Estimates from a network trained on simulations for known or invented materials

We ran ML-r2SCAN+U on Zn3CoO4 (Pmn21) and found that its mean electron effective mass is 0.24 electron masses.
We ran ML-HSE06 + SOC on the In₀.₂₅Al₀.₇₅As₀.₁₂₅P₀.₈₇₅–AlP heterointerface on a (001) InP substrate (remark: this method failed a lab check) and found that its hole barrier from the first layer into the second is 0.1 eV.
When CrAuS₄ (No. 10) is calculated with ML-r2SCAN+rVV10 (remark: without LO-TO splitting), the highest zone-center phonon frequency is 433 cm⁻¹.
When InBi(001) deposited on GaAs(110) is calculated with ML-r2SCAN+rVV10 (remark: this method failed a lab check), the work of separation is 0.4 J/m².